ML estimates for materials that may not exist (not first-principles results).

At the ML-r²SCAN+rVV10 level, orthorhombic AgBaSe3Sm in Cmcm, No. 63 (temp. 300 K) shows a lattice thermal conductivity of 1.66 W/(m K).
According to ML-DFT-r2SCAN, orthorhombic CrHfNaS4 in Imma, No. 74 (temp. 300 K) has a lattice thermal conductivity of 4.3 W/(m K).
According to ML-r²SCAN+U, monoclinic O16Sc3V3Zr2 in C2/m, No. 12 (temp. 300 K) has a lattice thermal conductivity of 2.32 W/(m K).
At the ML-DFT-r2SCAN level, rhombohedral CrMg2S8Sc3 in R-3m, No. 166 (temp. 300 K) shows a lattice thermal conductivity of 11.2 W/(m K).
According to ML-DFT-r2SCAN, trigonal O6Sb2Sr in P-31m, No. 162 (temp. 300 K) has a lattice thermal conductivity of 10.5 W/(m K).
At the ML-r²SCAN+U level, rhombohedral Nb3O6Ti in R-3, No. 148 (temp. 300 K) shows a lattice thermal conductivity of 12.1 W/(m K).
At the ML-DFT-r2SCAN level, rhombohedral Ca2ClF2K2N in R-3m, No. 166 (temp. 300 K) shows a lattice thermal conductivity of 2.43 W/(m K).
At the ML-DFT-r2SCAN level, orthorhombic AlFMg2O3 in Pnma, No. 62 (temp. 300 K) shows a lattice thermal conductivity of 11.7 W/(m K).
According to ML-DFT-r2SCAN, Ba2TiSiP4 in C2 (at 300 K) has a lattice thermal conductivity of 2.06 W/(m K).
At the ML-DFT-r2SCAN level, orthorhombic Co2N3Ta in Cmc2_1, No. 36 (temp. 300 K) shows a lattice thermal conductivity of 15.5 W/(m K).
At the ML-r²SCAN+rVV10 level, KLuO2 in P63/mmc (at 300 K) shows a lattice thermal conductivity of 10.2 W/(m K).
At the ML-r²SCAN+U level, HfWO4 in C2/m (at 300 K) shows a lattice thermal conductivity of 25.8 W/(m K).